ML estimates for real and hypothetical materials.

ML-DFT-r2SCAN run on Rh4Zn2Sb (Cmmm, no. 65) finished: solar energy absorption of an opaque layer = 40 %
ML-r2SCAN+rVV10 run on Cu(100)/FeNi(100) interface finished: contact potential difference Φ(film) − Φ(substrate) = 0.2 eV
ML-DFT-r2SCAN run on Zr3Ni2As2Pt2 (P-3m1, no. 164) finished: bulk-to-shear modulus ratio = 2.7
ML-DFT-r2SCAN run on ZnFe3 (C2/m, no. 12), neutral iron-site vacancy finished: M_tot(with vacancy) − M_tot(pristine) = -2.14 μ_B